Machine-learning estimates, not calculations

compound & space group & system & method & remark & result \\
\hline
sapphire (Al2O3) & - & Te on O's site next to interstitial Al & estimated HSE06 & shallow levels aren't counted & position of the +3/+1 level above the VBM 5.89 eV \\
bulk 2H-WS2 & - & 1NN complex of F at a site normally held by S with substitutional F on the S site & ML-predicted HSE06 & - & binding energy (positive if they attract) (between neutral defects) 0.83 eV \\
zinc-blende GaAs & F-43m & Cl_i-Na_i complex & surrogate HSE06 & shallow levels aren't counted & position of the +2/0 level above the VBM 0.42 eV \\
molybdenite (MoS2) & P63/mmc & C on S's site next to Te on S's site & ML-predicted HSE06 & - & pair binding energy (C_S(0) + Te_S(0) → C_S–Te_S(0)) 0.37 eV \\
cassiterite (SnO2) & - & one Ni atom in an interstitial position directly beside an extra Cu atom between lattice sites & estimated HSE06 & shallow levels aren't counted & transition level above valence band (+4/+3) 0.78 eV \\
zinc-blende SiC & - & oxygen at a silicon site beside substitutional chlorine on the carbon sublattice & ML-predicted HSE06 & - & E_B (neutral) 2.9 eV \\
C-type Y2O3 & - & substitutional Zr on the Y sublattice next to an extra, interstitial C atom & ML-estimated HSE06 & - & association energy for Zr_Y(+1) + C_i(-1) → Zr_Y–C_i(0) 0.79 eV \\
o-HfO2 & Pca21 & copper interstitial beside interstitial cobalt & estimated HSE06 & shallow levels aren't counted & position of the -2/-4 level above the VBM 5.93 eV \\
Hf0.5Zr0.5O2 in hafnia's polar orthorhombic form, with Hf and Zr in alternate (001) planes & - & first-neighbour pair formed by Sr on the Hf sublattice and a single Li atom replacing Zr & ML-predicted HSE06 & - & binding energy (positive if they attract) (Li_Zr(-3) + Sr_Hf(-2) → Li_Zr–Sr_Hf(-5)) -0.64 eV \\
Ge-I & - & complex of one Be atom in an interstitial position and Sb on the Ge sublattice at nearest-neighbour separation & ML-HSE06 & - & binding energy (positive if they attract) (Fermi level at mid-gap) 0.34 eV \\
zinc-blende GaP & - & Mn(i)(+1) & estimated HSE06 & - & hopping barrier for long-range diffusion 0.58 eV \\
CuAu-type InGaAs2 & - & Mg on In's site next to S on As's site, an ordered alloy & surrogate HSE06 & - & binding energy of the complex formed via Mg_In(-1) + S_As(+1) → Mg_In–S_As(0) 0.56 eV \\
monoclinic gallium oxide & - & defect pair of the vanadium interstitial and a silicon-for-gallium substitution & ML-predicted HSE06 & - & pair binding energy (Si$_{\mathrm{Ga}}$[1+] + vanadium$_{\mathrm{i}}$[3+] → (Si$_{\mathrm{Ga}}$-vanadium$_{\mathrm{i}}$)[4+], positive if bound) -0.9 eV \\
In2O3 & Ia-3 & vacancy-mediated carbon diffusion, bixbyite, on O's site, paired with a vacancy of O, charge +2 & ML-HSE06 & - & migration barrier 1.84 eV \\
quartz (SiO2) & P3221 & one C atom in place of a host O atom with P at a site normally held by O as its nearest neighbour & estimated HSE06 & - & binding energy (attraction positive) for C_O(+1) + P_O(+1) → C_O–P_O(+2) 3.39 eV \\
monoclinic ZrO2 & P21/c & one Mo atom in place of a host Zr atom as a nearest neighbour of Si occupying one Zr site & ML-predicted HSE06 & - & binding energy (positive if they attract) (Mo_Zr(+2) + Si_Zr(+1) → Mo_Zr–Si_Zr(+3)) 0.18 eV \\